Estimated by a model fitted to DFT

When Zr5Si3(10-10) on LaGaO3(001) is calculated with ML-predicted r2SCAN+rVV10 (remark: this method failed a lab check: work of separation), the interfacial work of separation is 2.95 J m⁻².
We ran ML-predicted r2SCAN+rVV10 on the Na(110)–Ti-terminated 211 MAX-type Ti2SnC(0001) interface (remark: this method has passed no lab check, and failed one on pairs that react) and found that its interfacial work of separation is 1.3 J m⁻².